Estimates, from a fitted model

compound | ML-estimated Debye temperature [K]
AgYGe = 340
K0.8075Rb0.1425Ni1.86Se2 = 200
CrCoSr3O6 = 400
tetragonal Mo4GaIn3 (I4/mcm, No. 140) = 330
hexagonal HoSn0.92In0.08Pt (P-62m, No. 189) = 250
NiFeZr2 = 320
Bi5InS9 = 200
NbNi4.2Ga0.8 = 410